Estimates, from a fitted model

Columns: ML-estimated band gap [electron volts]; ML-estimated heat of formation [eV per atom]; ML-estimated bulk modulus [gigapascals]; ML-estimated ion-clamped dielectric constant
Na2In3AgSe6 1.8, -0.77, 33.9, 6.4
Rb<sub>2</sub>Tb<sub>0.15</sub>Nb<sub>0.85</sub>AgSe<sub>4</sub> 2.0, -1.1, 18.2, 4.81
lanthanum gallium oxide (La<sub>2</sub>Ga<sub>4</sub>O<sub>9</sub>) 4.3, -2.8, 135, 3.65
BaSrSiO<sub>0.75</sub>S<sub>3.25</sub> 4.1, -2.2, 44.2, 4.30
Sr<sub>2</sub>InBrO<sub>3</sub> 3.6, -2.6, 80, 3.75
CdSi<sub>0.9</sub>Ge<sub>0.1</sub>P<sub>2</sub> (I-42d) 2.2, -0.27, 86, 9.4
Al0.77In0.23As0.9Sb0.1 1.8, -0.48, 69, 9.0
cobalt manganese oxide (Co<sub>0.774</sub>Mn<sub>0.086</sub>O) 2.0, -1.4, 182, 5.4
calcium zinc oxide (CaZn<sub>3</sub>O<sub>6</sub>) 3.4, -1.7, 112, 3.47
TeS<sub>3</sub> 2.0, 0.00, 14.3, 7.6
K<sub>2</sub>Hg<sub>0.06</sub>Cd<sub>0.94</sub>Se<sub>2</sub>O<sub>6</sub> 4.6, -1.5, 41.4, 3.06
Li1.9Na0.1B2Se5 2.5, -0.59, 19.2, 4.99
BiOCl0.49Br0.51 2.9, -1.3, 48.6, 6.0
Rb2Tl2CrSe4 1.1, -0.78, 17.8, 6.0
Bi<sub>2</sub>Se<sub>2.91</sub>O<sub>0.09</sub> 0.39, -0.31, 42.9, 21.8
bismuth silicide (Bi<sub>0.05</sub>Si<sub>0.95</sub>) (Cmce) 0.61, 0.03, 84, 13.8
Sr4GaAgSe6 2.3, -1.7, 47.3, 5.7
magnesium manganese gallium sulfide (Mg<sub>2</sub>MnGa<sub>6</sub>S<sub>12</sub>) 3.1, -1.1, 54, 5.2
Sm3GeTe0.75S5.25Cl 2.3, -1.8, 57, 6.4
barium rhodium sulfide (Ba<sub>2</sub>Rh<sub>2</sub>S<sub>5</sub>) 0.9, -1.3, 58, 8.6
CaO2 5.2, -2.3, 109, 3.05
silver gallium indium sulfide (AgGa<sub>0.5</sub>In<sub>0.5</sub>S<sub>2</sub>) 2.2, -0.58, 58, 5.8
KPd(PS<sub>3</sub>)<sub>2</sub> 2.0, -0.59, 15.7, 5.2
In<sub>2</sub>Sn<sub>0.1</sub>Ge<sub>0.9</sub>S<sub>5</sub> 2.5, -0.66, 35.4, 6.0